1. In2SnHg3Rh4 (space group #2): ML-r²SCAN E_f -0.2 eV per atom
2. CaMo2O4 (space group #60), temperature: 300: ML-r²SCAN r2SCAN-BTE orientationally averaged lattice thermal conductivity at 300 K in the isotopically pure limit 9 W/m-K
3. melt-quenched amorphous Y0.41Lu0.28Si0.16Hf0.15O1.655: ML-r²SCAN (remark: a learned potential made the glass) total dielectric constant (electronic + ionic) 15
4. VNi12Zn3 (space group P4/mmm): ML-r²SCAN estimated VBM–CBM gap 0.0 eV